# Properties predicted by machine learning for materials that may not exist (not simulated directly)

When Hf$_{3}$PbPt$_{2}$Zn (P6$_{3}$/mmc) is calculated with ML-r2SCAN, the cohesive energy E$_{c}$ including the spin-orbit interaction is 5.2 eV per atom.